{"formula": "In₃AsS₆", "sg": "P2₁/m", "case": "(101̄) surface plane", "xc": "ML-r2SCAN+rVV10", "IP [eV]": 6.03}
{"formula": "largely disordered Zn₃Y in contact with Al₂O₃", "xc": "ML-r2SCAN", "remark": "a learned potential made the glass", "rigid work of separation [J m-2]": 2.59}
{"formula": "Ga4C3", "sg": "R-3m", "xc": "ML-r2SCAN", "optical permittivity ε_opt": 9.2}
{"formula": "Cs₄CaMnVSn₂S₈", "sg": "C2/m", "xc": "ML-r2SCAN+rVV10", "G-modulus [GPa]": 11.9}
{"formula": "CuPd₃O₇", "sg": "R3̄", "case": "(0001) surface plane", "xc": "ML-r2SCAN+rVV10", "IP [eV]": 7.28}
{"formula": "KLaGe", "sg": "Pnma", "xc": "ML-r2SCAN", "predicted E_g [eV]": 0.61}
{"formula": "FeNiSn₄", "sg": "P4/mcc", "case": "(332) surface plane", "xc": "ML-r2SCAN", "surface energy [J m-2]": 0.73}
{"formula": "Pt₂CuGe", "sg": "Fmmm", "xc": "ML-r2SCAN", "remark": "without LO-TO splitting", "highest phonon wavenumber at q = 0 (without LO–TO splitting) [1/cm]": 246}
{"formula": "YRhO₃", "sg": "Pnma", "case": "yttrium self-interstitial (Yᵢ), in the growth that favours it most", "xc": "ML-r2SCAN with HSE06 band edges", "remark": "further charges may be stable", "midgap formation energy [eV]": 7.10}
{"formula": "In0.3125Al0.0625Ga0.625P/ZnSe on GaAs(001)", "xc": "ML-HSE06 + SOC", "remark": "this method failed a lab check", "E_v(In₀.₃₁₂₅Al₀.₀₆₂₅Ga₀.₆₂₅P) - E_v(ZnSe) [eV]": 0.44}
{"formula": "Ba8SiGe3Te20", "sg": "P-1", "xc": "ML-HSE06", "predicted E_g [eV]": 1.17}
{"formula": "Fm3̄m LiCl(100) on Pna2₁ MgGeN₂(010)", "xc": "ML-r2SCAN+rVV10 with HSE06 band edges", "E_v(LiCl) - E_v(MgGeN₂) [eV]": -1.76}